# Output of a DFT surrogate (not simulated directly)

Pb2ZnO2Cl2 (C2/m) | ML-r²SCAN+rVV10 | estimated E$_g$^dir (with SOC): 2.9 eV
K2ZrI2Br4 (C2/m) | ML-r²SCAN+rVV10 | estimated E$_g$^dir (with SOC): 2.5 eV
W3MoS6Se2 (P3m1) | ML-r²SCAN+rVV10 | estimated E$_g$^dir (with SOC): 0.7 eV
LiYGeS4 (Imma) | ML-DFT-r2SCAN | estimated E$_g$^dir (with SOC): 0.6 eV
La2Sc5Bi3S15 (C2/m) | ML-GW (G0W0 from r²SCAN) | estimated E$_g$^dir (with SOC): 2.4 eV
cesium technetium oxide CsTcO$_4$ (I4$_1$/amd) | ML-DFT-HSE06 | estimated E$_g$^dir (with SOC): 5.0 eV
KTlRuBr6 (#3) | ML-r²SCAN+rVV10 | estimated E$_g$^dir (with SOC): 0.4 eV
strontium lead bromide SrPbBr$_4$ (P2/m) | ML-DFT-HSE06 | estimated E$_g$^dir (with SOC): 3.6 eV
cesium beryllium antimonide Cs$_4$BeSb$_2$ (C222$_1$) | ML-DFT-HSE06 | estimated E$_g$^dir (with SOC): 1.7 eV
rubidium lithium gold fluoride Rb$_2$LiAu$_3$F$_{12}$ (R-3) | ML-DFT-r2SCAN | estimated E$_g$^dir (with SOC): 2.8 eV
rubidium yttrium iodide Rb$_3$YI$_6$ (C2) | ML-r²SCAN+rVV10 | estimated E$_g$^dir (with SOC): 3.6 eV
C2H7Ga7ClFP2 (P21/c) | ML-r²SCAN+rVV10 | estimated E$_g$^dir (with SOC): 2.4 eV
FrYTe2 (R-3m) | ML-r²SCAN+rVV10 | estimated E$_g$^dir (with SOC): 2.1 eV
yttrium bismuth uranium oxide YBi$_2$UO$_8$ (Cmmm) | ML-DFT-r2SCAN | estimated E$_g$^dir (with SOC): 0.5 eV
K$_2$In$_5$SnTeS$_8$ (P1) | ML-DFT-HSE06 | estimated E$_g$^dir (with SOC): 1.9 eV
K$_2$In$_2$Te$_3$S (C2) | ML-DFT-HSE06 | estimated E$_g$^dir (with SOC): 2.3 eV
RbSrGaP2O8 (C222) | ML-DFT-r2SCAN | estimated E$_g$^dir (with SOC): 5.3 eV
potassium thallium bismuth fluoride K$_2$TlBiF$_6$ (R3) | ML-DFT-HSE06 | estimated E$_g$^dir (with SOC): 4.7 eV
Cs2PtS2 (Immm) | ML-DFT-r2SCAN | estimated E$_g$^dir (with SOC): 1.9 eV
hafnium zirconium platinum antimonide Hf$_2$ZrPt$_4$Sb$_4$ (I-42m) | ML-DFT-HSE06 | estimated E$_g$^dir (with SOC): 1.6 eV
titanium platinum germanide TiPtGe (F-43m) | ML-DFT-r2SCAN | estimated E$_g$^dir (with SOC): 1.8 eV
lithium tin chloride Li$_6$SnCl$_8$ (Fm-3m) | ML-DFT-HSE06 | estimated E$_g$^dir (with SOC): 4.3 eV
C$_8$H$_8$INO$_4$Te (Cmc2$_1$) | ML-DFT-HSE06 | estimated E$_g$^dir (with SOC): 3.9 eV
La4Sc4Te3Se9 (I-4m2) | ML-GW (G0W0 from r²SCAN) | estimated E$_g$^dir (with SOC): 1.4 eV